Q: What does ML-DFT-r2SCAN give for Y2Co2Ge3 in Cmcm?
A: The Im ε_inter at ħω = 3 eV is 14.2.

Task: estimate the ML-DFT-r2SCAN result for monoclinic Zn7Sn4 in C2/m.
Answer: Im ε_inter at ħω = 3 eV 13.9

Q: What does ML-DFT-r2SCAN give for trigonal Ga2TaTi3N2 in P-3m1?
A: The Im ε_inter at ħω = 3 eV is 14.6.

Task: estimate the ML-DFT-r2SCAN result for tetragonal V2HfScSb2 in I4mm.
Answer: Im ε_inter at ħω = 3 eV 12.9

Task: estimate the ML-DFT-r2SCAN result for OsV2Ir in P42/mmc.
Answer: Im ε_inter at ħω = 3 eV 27.1

Q: What does ML-DFT-r2SCAN give for cubic PdRhNiY in F-43m?
A: The Im ε_inter at ħω = 3 eV is 12.5.

Task: estimate the ML-DFT-r2SCAN result for tetragonal Al7PtBa2 in P-4m2.
Answer: Im ε_inter at ħω = 3 eV 13.8

Q: What does ML-DFT-r2SCAN give for monoclinic MgCa3Ge3 in C2/m?
A: The Im ε_inter at ħω = 3 eV is 17.1.

Q: What does ML-DFT-r2SCAN give for orthorhombic Zn4CuSn in Pmma?
A: The Im ε_inter at ħω = 3 eV is 12.8.

Task: estimate the ML-DFT-r2SCAN result for tetragonal ordered Mg0.5Zn0.5Sn2.5Ge2.5 in I4/mmm.
Answer: Im ε_inter at ħω = 3 eV 18.8

Task: estimate the ML-DFT-r2SCAN result for rhombohedral Tm2As2NbSe6 in R32.
Answer: Im ε_inter at ħω = 3 eV 9.6

Task: estimate the ML-DFT-r2SCAN result for tetragonal Zn2Cu2PdIrTi2 in P-4m2.
Answer: Im ε_inter at ħω = 3 eV 14.9